Estimates from a network trained on simulations for known or invented materials (not calculations)

With ML-HSE06+SOC, we obtain for the junction between In₀.₃₁₂₅Al₀.₆₈₇₅As₀.₃₁₂₅Sb₀.₆₈₇₅ and InₓAl₁₋ₓP (x = 0.75) on In₀.₉₃₇₅Al₀.₀₆₂₅As(001) (remark: this method failed a lab check) a conduction band offset Ec(In₀.₇₅Al₀.₂₅P) − Ec(In₀.₃₁₂₅Al₀.₆₈₇₅As₀.₃₁₂₅Sb₀.₆₈₇₅) of -0.53 eV.
With ML-HSE06+SOC, we obtain for the junction between InₓGa₁₋ₓN (x = 0.1875) and MgₓZn₁₋ₓO (x = 0.125) on ZnO(0001) (remark: this method failed a lab check) a valence band offset Ev(In₀.₁₈₇₅Ga₀.₈₁₂₅N) − Ev(Mg₀.₁₂₅Zn₀.₈₇₅O) of 0.21 eV.
With ML-r²SCAN, we obtain for AgZnInSeS2 (R3m) an estimated Eg of 0.39 eV.
With ML-r2SCAN+rVV10, we obtain for the K (110)/baddeleyite-type HfO₂ (1̄11) interface (remark: this method failed a lab check) a reversible work per unit area to separate the interface into two free surfaces of 0.50 J/m2.